Approximate values from a learned model for real and hypothetical materials (not calculations).

compound  symmetry  method  vibrational free energy at 50 K [meV per atom]
BaAl2Te2Se2  No. 66  ML-r2SCAN+rVV10  28